# Surrogate-model predictions

| Compound | Space group | System | Theory | Remark | Result |
|---|---|---|---|---|---|
| melt-quenched amorphous Ag12Ge44Te44 | - | - | ML-r2SCAN+rVV10 | a learned potential made the glass | Young's modulus 36 GPa |
| Gd2ScSi2GeSe9 | P21/c | - | ML-hybrid DFT (HSE06) | - | predicted band gap 2.0 eV |
| K2Na2PW3O12 | P4mm | (112) surface | ML-DFT (r2SCAN) | - | surface energy 0.9 J/m² |
| melt-quenched amorphous 61.3B2O3·38.7TeO2 | - | - | ML-DFT (r2SCAN) | a learned potential made the glass | static dielectric constant 7.1 |
| zinc monosulfide(110) surface | F-43m | - | an ML model of the study of adsorption in HSE06+D4 (starting from r2SCAN's structures) | - | adsorption energy of O by HSE06+D4 2.4 eV |
| monolayer SnO on Os(0001) | - | - | ML-r2SCAN+rVV10 | - | unrelaxed work of separation 2.0 J/m² |
| N2 O1 Ti2(010) surface | C2/m | - | ML-DFT (r2SCAN) | - | surface energy 1.1 J/m² |
| Cd1 Se4 Zn3 | P-4m2 | manganese substituting for zinc, in the growth limit that most favours this defect | ML-r2SCAN+rVV10 with HSE06 band edges | further charges may be stable | formation energy with Fermi level in mid gap -0.1 eV |
| ML Bi2Te3 on a ZrSiS electrode | - | - | ML-r2SCAN+rVV10 | - | unrelaxed work of separation 0.3 J/m² |
| glassy Al0.74La0.19Zr0.07O0.43N0.74 | - | - | ML-DFT (r2SCAN) | a learned potential made the glass | static dielectric constant 15 |
| Rh2AuIn2 | P4/mbm | (221) surface | ML-BEEF-vdW, on RPBE's structures | - | adsorption energy of CO by BEEF-vdW -1.8 eV |
| La2 Ni1 S2 Sr1 | Cmcm | - | ML-r2SCANh | - | energy of formation -1.7 eV per atom |
| Ag3 La1 Zn2(20-21) surface | P6/mmm | - | ML-DFT (r2SCAN) | - | work function 3.5 eV |
| Mg3 O4 V1 | I4132 | - | ML-hybrid DFT (HSE06) | - | electronic permittivity 3.5 |
| O12 Te1 Y6 | R-3 | - | ML-DFT (r2SCAN) | - | bulk modulus 156 GPa |
| MgGa2C2(10-11) [P-3m1] contacted by Hf2Ge(101) | - | - | ML-r2SCAN+rVV10 with HSE06 band edges | this method failed a lab check | electron barrier 0.9 eV |